Values estimated by a neural network for possibly hypothetical materials:

ML-r2SCAN run on rhombohedral MgBeNF (No. 166), for T = 300 K finished: isotopically pure lattice thermal conductivity = 17 W/(m K)
ML-r2SCAN with HSE06 band edges run on Ti₂Ga₃/c-BN(110) metal-semiconductor junction (remark: this method failed a lab check) finished: electron barrier = 3.1 eV
ML-r2SCAN+rVV10 with HSE06 band edges run on monoclinic SnPO₃Cl (No. 14), Cl vacancy, growth conditions giving the lowest defect formation energy (remark: further charges may be stable) finished: formation energy with Fermi level in mid gap = 1.3 eV
ML-r2SCAN+rVV10 with HSE06 band edges run on monolayer GaTe in contact with Ni(110) (remark: this method failed a lab check) finished: electron barrier = 0.7 eV
ML-r2SCAN with HSE06 band edges run on SmOF (R-3m), C on O's site (remark: further charges may be stable; 4f levels left out) finished: transition level above valence band (0/-1) = 3.4 eV
ML-HSE06 with spin-orbit coupling where it matters, averaged at 300 K, over all directions run on tetragonal BeHgSi₂P₄ (No. 82) finished: mean hole mass in HSE06 = 0.5 mₑ
ML-r2SCAN run on rhombohedral MgGa₂ZrS₆ (No. 146) finished: predicted band gap = 1.6 eV
ML-r2SCAN run on La3Rh7Pd2 (C2/m) finished: predicted band gap = 0.0 eV
ML-HSE06 with spin–orbit coupling run on In0.0625Al0.9375P/Hg0.625Zn0.375S on Al0.75Ga0.25Sb(001) (remark: this method failed a lab check) finished: hole barrier from the first layer into the second = 0.2 eV
ML-r2SCAN run on cubic Pd (No. 225), dilute limit of Fe doping finished: heat of solution from its element = -0.8 eV
ML-r2SCAN run on monoclinic BaSr₃VZn₃₀Pt₃ (No. 6) finished: energy of formation = -0.3 eV per atom
ML-HSE06 with spin–orbit coupling run on junction between CdSe and AlGaSb (Al fraction 0.375), (001) orientation, at the in-plane lattice constant of GaAs (remark: this method failed a lab check) finished: hole barrier from the first layer into the second = -1.6 eV